ML-DFT (r2SCAN) gives Y₉Lu₃Bi₄N₈ (Pmma, No. 51) an elastic tensor component C44 of 43.8 GPa.
ML-DFT (r2SCAN) predicts that CsMnP (P1, No. 1) (at a temperature of 300 K) has a lattice thermal diffusivity of 1.70 mm²/s.
ML-DFT (r2SCAN) gives Mn3FeNi14As (Pmmm) an elastic tensor component C12 of 153 GPa.
ML-DFT (r2SCAN) predicts that YMnFeCu (P4/mmm, No. 123) has an imaginary part of the dielectric constant due to interband transitions at 3 eV of 10.6.
ML-DFT (r2SCAN) gives ZrSc₂Ti₄ZnIn₄ (P3̄m1, No. 164) an imaginary permittivity ε″ at 633 nm of 20.2.
ML-DFT (r2SCAN) predicts that KC₄O₂F₂ (P2/c, No. 13) has an electron density-of-states effective mass of 4.7 m0.
ML-r²SCAN+U gives CrGaO4 (Cmmm) a shear sound velocity of 4.58 km s⁻¹.
ML-DFT (r2SCAN) gives SrY2PbO6 (P21/m) a Poisson's ratio σ of 0.290.
ML-r²SCANh, of the electrons alone, at long wavelengths gives CaSnGe₃O₉ (P6̄c2, No. 188) a Δn of 0.017.
ML-r²SCAN with HSE06 band edges predicts that CaGe2 on 4H-SiC(000-1) (remark: this method failed a lab check) has a p-type SBH of 0.59 eV.
ML-r²SCAN+rVV10 predicts that Fm-3m LaS(100) on P4/nmm BiOI(001) has a minimum interfacial distance of 3.28 Å.
ML-DFT (r2SCAN) predicts that FePt₄W₃ (P4/mmm, No. 123) has an imaginary part of the dielectric constant due to interband transitions at 1.25 eV of 46.7.
ML-r²SCAN+rVV10 gives RbAc2AlS5 (I4/mcm) a vibrational free energy at 1000 K of -402 meV per atom.
ML-r²SCAN shifted to the HSE06 gap predicts that RbUO3Br (P21/m) has a limiting efficiency of a 0.5-micrometre-thick solar cell based on the direct absorption spectrum of 0.9 %.
ML-DFT (r2SCAN) gives N₃Co₄Zn₂ (C2/m, No. 12) a maximum sphere-projected spin moment of 1.39 μ_B.
ML-DFT (r2SCAN) predicts that PtCu₇Zn₄ (P1̄, No. 2) has a universal anisotropy factor AU of 2.13.
ML-hybrid DFT (HSE06) predicts that Pr2Nb2O7Br2 (Pc) has a high-frequency polarizability α∞ of 28.6 Å³ per formula unit.
ML-DFT (r2SCAN) predicts that V₂Zn₁₀CuRh (Pmmm, No. 47) has a resistivity scaling figure of merit ρλ for the best axis of 17.5 ×10⁻¹⁶ Ω m².
ML-r²SCAN+rVV10 gives NiSi₂(110) [Fm3̄m] grown on Ni(111) [Fm3̄m] a contact potential Vc of -0.32 eV.
ML-DFT (r2SCAN) predicts that Na₃MnGa₂O₈ (P3c1, No. 158) has a frequency of the uppermost LO branch as q → 0 of 893 cm⁻¹.
ML-DFT (r2SCAN) gives V₃Mo₂B₁₂ (P6/mmm, No. 191) a lowest bare plasma energy over all polarisations of 4.94 eV.
ML-r²SCAN+rVV10 gives Ag₃CeBr₈ (R3̄m, No. 166) a lowest bare plasma energy over all polarisations of 0.56 eV.
ML-r²SCAN+U predicts that Ce₂NiTcO₆ (P2₁/c, No. 14) has a DFT+SOC formation energy of -2.76 eV per atom.
ML-r²SCAN+rVV10 predicts that HgY2ScTe4 (P2/m) has a reflectance at a wavelength of 450 nm of 32.5 %.
ML-r²SCAN+U predicts that Ca2YIrO6 (P-1) has a longitudinal sound velocity vL of 6.32 km s⁻¹.
ML-r²SCAN+rVV10 predicts that CuAs₃Te₈ (C2/m, No. 12) has an average interband contribution to Im(ε) in the 800–2500 nm range of 63.0.
ML-DFT (r2SCAN) gives Li₂UO₄ (lithium monouranate) (Cmmm, No. 65) an elastic tensor component C33 of 167 GPa.
ML-hybrid DFT (HSE06) gives the (1 1 0) face of Ga₂GeSe₄ (C2/m, No. 12) (from the bulk band edges) an EA of 4.25 eV.
ML-DFT (r2SCAN) predicts that SrMg₃GeN₄ (Cm, No. 8) has a hole effective mass including the polaron correction of 4.0 m0.
ML-DFT (r2SCAN) gives BaPt2Mg3 (R3) a resistivity–mean free path product (ρλ) of 26.6 ×10⁻¹⁶ Ω m².
ML-r²SCAN+SOC gives SrSe (strontium monoselenide) (Fm3̄m, No. 225) a CB spin-splitting coefficient α of 0.0000 eV Å.
ML-hybrid DFT (HSE06) gives Rh3BO6 (R-3) an estimated band-gap energy (incl. SOC) of 2.44 eV.